At the ML-r2SCAN level, crystalline Zr3TiC4 in contact with a-SiO2 (remark: a learned potential made the glass) shows a rigid work of separation of 1.49 J/m2.
According to ML-r2SCAN, Ba3Mo in contact with a-SiO2 (remark: a learned potential made the glass) has a rigid work of separation of 2.86 J/m2.
At the ML-r2SCAN level, HfZr on amorphous SiO2 (remark: a learned potential made the glass) shows a rigid work of separation of 3.23 J/m2.
According to ML-r2SCAN, crystalline NbTiN2 in contact with a-Al2O3, with 4.5 interfacial O atoms per nm² (remark: a learned potential made the glass) has a rigid work of separation of 3.78 J/m2.
According to ML-r2SCAN, crystalline Zr3ScN4 on amorphous Al2O3 with 4.5 O/nm² between them (remark: a learned potential made the glass) has a rigid work of separation of 4.44 J/m2.
According to ML-r2SCAN, Mg3Mo in contact with a-HfO2 (remark: a learned potential made the glass) has a rigid work of separation of 1.92 J/m2.
At the ML-r2SCAN level, crystalline Mo3Pt in contact with a-ZrO2 (remark: a learned potential made the glass) shows a rigid work of separation of 2.97 J/m2.
According to ML-r2SCAN, Re3Ni in contact with a-SiO2 (remark: a learned potential made the glass) has a rigid work of separation of 1.04 J/m2.
According to ML-r2SCAN, crystalline Mo3PtC4 in contact with a-HfO2, with 2 interfacial O atoms per nm² (remark: a learned potential made the glass) has a rigid work of separation of 2.78 J/m2.
According to ML-r2SCAN, W3N in contact with a-SiO2 (remark: a learned potential made the glass) has a rigid work of separation of 1.23 J/m2.
At the ML-r2SCAN level, Mg3Si in contact with a-SiO2 (remark: a learned potential made the glass) shows a rigid work of separation of 1.30 J/m2.
According to ML-r2SCAN, crystalline NbZrN2 on amorphous Al2O3 (remark: a learned potential made the glass) has a rigid work of separation of 1.16 J/m2.
At the ML-r2SCAN level, HfLu in contact with a-ZrO2 (remark: a learned potential made the glass) shows a rigid work of separation of 4.64 J/m2.
At the ML-r2SCAN level, crystalline PdW in contact with a-ZrO2, with 4.5 interfacial O atoms per nm² (remark: a learned potential made the glass) shows a rigid work of separation of 2.87 J/m2.
At the ML-r2SCAN level, crystalline ZnMoN2 in contact with a-Al2O3, with 4.5 interfacial O atoms per nm² (remark: a learned potential made the glass) shows a rigid work of separation of 3.23 J/m2.
According to ML-r2SCAN, IrY on amorphous HfO2 with 4.5 O/nm² between them (remark: a learned potential made the glass) has a rigid work of separation of 3.67 J/m2.
According to ML-r2SCAN, Pb3Zr in contact with a-Al2O3, with 7 interfacial O atoms per nm² (remark: a learned potential made the glass) has a rigid work of separation of 2.77 J/m2.
According to ML-r2SCAN, crystalline Nb3Re in contact with a-HfO2 (remark: a learned potential made the glass) has a rigid work of separation of 3.21 J/m2.
At the ML-r2SCAN level, Sr3Ru in contact with a-HfO2, with 2 interfacial O atoms per nm² (remark: a learned potential made the glass) shows a rigid work of separation of 2.72 J/m2.
At the ML-r2SCAN level, Ir3V in contact with a-HfSiO4 (remark: a learned potential made the glass) shows a rigid work of separation of 1.27 J/m2.
According to ML-r2SCAN, Ta3Y in contact with a-Al2O3 (remark: a learned potential made the glass) has a rigid work of separation of 3.16 J/m2.
At the ML-r2SCAN level, Cr3Ru on amorphous Al2O3 with 4.5 O/nm² between them (remark: a learned potential made the glass) shows a rigid work of separation of 2.00 J/m2.
At the ML-r2SCAN level, crystalline TcW in contact with a-SiO2 (remark: a learned potential made the glass) shows a rigid work of separation of 1.62 J/m2.
At the ML-r2SCAN level, crystalline Ta3Nb in contact with a-HfSiO4 (remark: a learned potential made the glass) shows a rigid work of separation of 2.43 J/m2.
According to ML-r2SCAN, W3Sb in contact with a-HfSiO4 (remark: a learned potential made the glass) has a rigid work of separation of 0.26 J/m2.
According to ML-r2SCAN, Zn3Sb on amorphous ZrO2 (remark: a learned potential made the glass) has a rigid work of separation of 0.79 J/m2.
According to ML-r2SCAN, crystalline Ti3NbN4 on amorphous HfSiO4 (remark: a learned potential made the glass) has a rigid work of separation of 1.00 J/m2.
According to ML-r2SCAN, crystalline Hf3TiC4 in contact with a-HfO2, with 7 interfacial O atoms per nm² (remark: a learned potential made the glass) has a rigid work of separation of 2.79 J/m2.
According to ML-r2SCAN, crystalline MnWC2 in contact with a-ZrO2, with 7 interfacial O atoms per nm² (remark: a learned potential made the glass) has a rigid work of separation of 2.68 J/m2.
At the ML-r2SCAN level, CuIr in contact with a-HfSiO4 (remark: a learned potential made the glass) shows a rigid work of separation of 0.90 J/m2.
According to ML-r2SCAN, CoCu in contact with a-HfO2 (remark: a learned potential made the glass) has a rigid work of separation of 1.38 J/m2.
According to ML-r2SCAN, Mg3Mo in contact with a-Al2O3 (remark: a learned potential made the glass) has a rigid work of separation of 1.62 J/m2.